Estimates from a network trained on simulations for known or invented materials (not calculations)

When ZnGe(BO3)2 (R-3, no. 148) is calculated with ML-r2SCANh, the high-frequency relative permittivity is 3.32.